Estimated by a model fitted to DFT

At the ML-r2SCAN+rVV10 level, R-3m Ti5Al2C3(0001) on I4/mcm CoSn2(101) shows a W_sep of 3.49 J/m2.
At the ML-r2SCAN+rVV10 level, P4/mbm Hf3Si2(110) on I4/m Ti5Se4(100) shows a W_sep of 2.8 J/m2.
At the ML-r2SCAN+rVV10 level, orthorhombic Ta₅B₆(010) covered by orthorhombic Pd₃S(111) shows a W_sep of 4.6 J/m2.
According to ML-r2SCAN+rVV10, rhombohedral SrZrN₂(101̄4) covered by monoclinic HgCdO₂(100) has a W_sep of 1.55 J/m2.